Approximate values from a learned model for real and hypothetical materials:

We ran ML-r2SCAN meta-GGA on Mn2FeNi9 in P-3m1 and found that its incompressibility K is 199 GPa. We ran ML-r2SCAN meta-GGA on LaCo2SbN in No. 63 and found that its incompressibility K is 115 GPa. We ran ML-r2SCAN meta-GGA on Ta2Ga3Ni2 in No. 166 and found that its incompressibility K is 176 GPa. We ran ML-r2SCAN meta-GGA on Hf6Be10Al5Rh4 in No. 65 and found that its incompressibility K is 148 GPa. We ran ML-r²SCAN+U on GeMo2O6 in No. 58 and found that its incompressibility K is 231 GPa. We ran ML-r2SCAN meta-GGA on Ba3Co2Cu9Ni6 in Cmcm and found that its incompressibility K is 89 GPa. We ran ML-r2SCAN meta-GGA on TiFe2Ru in No. 71 and found that its incompressibility K is 190 GPa. We ran ML-r2SCAN meta-GGA on V6RhSb in No. 200 and found that its incompressibility K is 193 GPa. We ran ML-r2SCAN meta-GGA on Ba3Zn9GaNi in No. 6 and found that its incompressibility K is 44 GPa. We ran ML-r2SCAN meta-GGA on BaSAl3 in No. 62 and found that its incompressibility K is 51 GPa. We ran ML-r2SCAN meta-GGA on NiAgAl2 in No. 123 and found that its incompressibility K is 137 GPa. When TaZrNi4Al2 in P-6m2 is calculated with ML-r2SCAN meta-GGA, the incompressibility K is 180 GPa. When SrCu4Sb2 in No. 164 is calculated with ML-r2SCAN meta-GGA, the incompressibility K is 65 GPa. When LiSiGe3Cl3O16 in No. 2 is calculated with ML-r2SCAN meta-GGA, the incompressibility K is 34 GPa. We ran ML-r2SCAN meta-GGA on Tm2Ir3Ru6 in Cmmm and found that its incompressibility K is 240 GPa. When Zn4Te3Se in Pmm2 is calculated with ML-r²SCAN+rVV10, the incompressibility K is 55 GPa. We ran ML-r2SCAN meta-GGA on Nd2SnTe5 in No. 55 and found that its incompressibility K is 51 GPa. We ran ML-r²SCAN+rVV10 on Sc2TeS5 in Cmcm and found that its incompressibility K is 36 GPa. When BaCrRuO6 in No. 149 is calculated with ML-r²SCAN+U, the incompressibility K is 89 GPa. When ZnHgSi2As4 in I-4 is calculated with ML-r2SCAN meta-GGA, the incompressibility K is 72 GPa. We ran ML-r2SCAN meta-GGA on La4C2As5 in No. 12 and found that its incompressibility K is 65 GPa. When Ba2CaWO6 in No. 87 is calculated with ML-r2SCAN meta-GGA, the incompressibility K is 126 GPa. When HfZrMn7Cu3O21 in No. 65 is calculated with ML-r²SCAN+U, the incompressibility K is 229 GPa. When Mn2CoAl in No. 216 is calculated with ML-r2SCAN meta-GGA, the incompressibility K is 118 GPa.